Ba10 Ge3 O21 Sr1 Ta1 (space group C2, No. 5) | ML-r²SCAN | predicted direct band gap deformation potential ∂E_g,dir/∂ln V: -0.38 eV
O3 Se1 Sn1 (space group P2/c, No. 13) | ML-r²SCAN | predicted direct band gap deformation potential ∂E_g,dir/∂ln V: 1.56 eV
MgMoO4 (space group C2/m) | ML-r2SCAN+U | predicted direct band gap deformation potential ∂E_g,dir/∂ln V: 0.15 eV
Ca3BaAl4O10 (calcium barium aluminum oxide) (space group Pca21, No. 29) | ML-r²SCAN | predicted direct band gap deformation potential ∂E_g,dir/∂ln V: -4.26 eV